ML-r2SCAN+rVV10 with HSE06 band edges predicts that Mo3Ga(110) on a Ca3Ti2O7(100) substrate (remark: this method failed a lab check) has an electron barrier height of 0.29 eV.